# ML estimates for materials that may not exist

With ML-r2SCAN+rVV10 with HSE06 band edges, we obtain for YCuS2(100) (Pnma) with an YCuS2(100) (Pnma) overlayer, fit 2 a VBM of the film relative to the substrate of -0.02 eV. With ML-r2SCAN+rVV10 with HSE06 band edges, we obtain for Pnnm FeSe2(001) on Ibam SiS2(010) a VBM of FeSe2 relative to SiS2 of 1.74 eV. With ML-r2SCAN+rVV10 with HSE06 band edges, we obtain for SiC(110) (F-43m) with a SrF2(111) (Fm-3m) overlayer a VBM of SrF2 relative to SiC of -5.12 eV. Calculations on Fm-3m LiI(100) on R-3m Bi2GeTe4(0001) with ML-r2SCAN+rVV10 with HSE06 band edges yield a VBM of LiI relative to Bi2GeTe4 of -1.07 eV. Calculations on AgAlSe2(101) (I-42d) with a SrF2(110) (Fm-3m) overlayer with ML-r2SCAN+rVV10 with HSE06 band edges yield a VBM of SrF2 relative to AgAlSe2 of -4.13 eV. With ML-r2SCAN+rVV10 with HSE06 band edges, we obtain for Sr2In2O5(100) (Ima2) with a CuInTe2(110) (I-42d) overlayer a VBM of CuInTe2 relative to Sr2In2O5 of 0.91 eV. With ML-r2SCAN+rVV10 with HSE06 band edges, we obtain for Pnma LaInO3(110) on I4/mmm BaO2(001) a VBM of LaInO3 relative to BaO2 of -0.55 eV. Calculations on AlP(110) (F-43m) with a CdS(110) (F-43m) overlayer with ML-r2SCAN+rVV10 with HSE06 band edges yield a VBM of CdS relative to AlP of -0.55 eV. With ML-r2SCAN+rVV10 with HSE06 band edges, we obtain for GeSe(100) (Fm-3m) with a NaF(100) (Fm-3m) overlayer a VBM of NaF relative to GeSe of -4.46 eV. Calculations on MoSe2(0001) (P6_3/mmc) with a La2Si2O7(011) (P2_1/c) overlayer, fit 2 with ML-r2SCAN+rVV10 with HSE06 band edges yield a VBM of La2Si2O7 relative to MoSe2 of -0.56 eV. Calculations on KLuS2(10-14) (R-3m) with a Cu2CdGeTe4(110) (I-42m) overlayer, fit 2 with ML-r2SCAN+rVV10 with HSE06 band edges yield a VBM of Cu2CdGeTe4 relative to KLuS2 of 1.09 eV. Calculations on Mg2V2O7(001) (P-1) with a KF(100) (Fm-3m) overlayer with ML-r2SCAN+rVV10 with HSE06 band edges yield a VBM of KF relative to Mg2V2O7 of -1.46 eV. Calculations on MoTe2(0001) (P6_3/mmc) with a KMgF3(100) (Pm-3m) overlayer with ML-r2SCAN+rVV10 with HSE06 band edges yield a VBM of KMgF3 relative to MoTe2 of -4.05 eV. With ML-r2SCAN+rVV10 with HSE06 band edges, we obtain for InGaO3(11-20) (P6_3/mmc) with a KYS2(0001) (R-3m) overlayer a VBM of KYS2 relative to InGaO3 of 2.26 eV. Calculations on YNiSb(110) (F-43m) with a Sc2Se3(001) (Fddd) overlayer with ML-r2SCAN+rVV10 with HSE06 band edges yield a VBM of Sc2Se3 relative to YNiSb of -0.87 eV. With ML-r2SCAN+rVV10 with HSE06 band edges, we obtain for Ta2O5(100) (C2/c) with a CdZnTe2(100) (P-4m2) [zincblende (110)] overlayer a VBM of CdZnTe2 relative to Ta2O5 of 3.46 eV.